Estimated by a model fitted to DFT

Calculations on Pbam Y4C5(010) on P63/m Sr3GaN3(0001) with surrogate r²SCAN+rVV10 (remark: this method failed a lab check: work of separation) yield a work of separation W$_{sep}$ of 1.92 J/m².
With surrogate r²SCAN+rVV10, we obtain for Fm-3m Cu(110) on P-62m TaN(10-10) a work of separation W$_{sep}$ of 3.3 J/m².
Calculations on P4/mmm MnPd(110) on Cmcm YGe3(021) with surrogate r²SCAN+rVV10 yield a work of separation W$_{sep}$ of 2.61 J/m².
With surrogate r²SCAN+rVV10, we obtain for tetragonal ZrSiO$_4$ (110) with an orthorhombic RuB$_2$ (001) overlayer (remark: this method failed a lab check: work of separation) a work of separation W$_{sep}$ of 1.44 J/m².
Calculations on cubic Th (100) with a W (110) (Im$\bar{3}$m) overlayer with surrogate r²SCAN+rVV10 yield a work of separation W$_{sep}$ of 3.56 J/m².
Calculations on hexagonal NiSb (10$\bar{1}$1) with a cubic Au (100) overlayer with surrogate r²SCAN+rVV10 yield a work of separation W$_{sep}$ of 2.59 J/m².
Calculations on orthorhombic YGe$_3$ (010) with an orthorhombic YGe (001) overlayer with surrogate r²SCAN+rVV10 yield a work of separation W$_{sep}$ of 1.92 J/m².
With surrogate r²SCAN+rVV10, we obtain for cubic RhSi (110) with an orthorhombic SrNbO$_3$ (100) overlayer a work of separation W$_{sep}$ of 2.27 J/m².